Q: What does ML-r²SCAN give for a W3ZrN2(112) slab (Pmmm)?
A: The surface energy per unit area is 2.41 J/m^2.

Q: What does ML-r²SCAN+rVV10 give for CsNaAl2Br8 (R-3)?
A: The hole effective mass is 7.7 m_e.